- Na2TaWO6 [R-3]: ML-r2SCAN, quasi-harmonic to first order r²SCAN orientation-averaged coefficient of linear thermal expansion at 300 K 8.2 ppm/K
- La7AlIn7CuIr8 [Cm]: ML-r²SCAN average linear thermal expansion coefficient at 300 K 10.8 ppm/K
- Be3ZnTe4 [P-43m]: ML-r2SCAN+rVV10 average linear thermal expansion coefficient at 300 K 8.2 ppm/K
- Ac9Ga5P6N24 [Cm]: ML-r²SCAN average linear thermal expansion coefficient at 300 K 6.9 ppm/K